Machine-learning estimates, not calculations

AlN, Y_Al–O_N complex; ML-estimated HSE06 (remark: shallow levels aren't counted); transition level ε(0/+) measured from the VBM 4.93 eV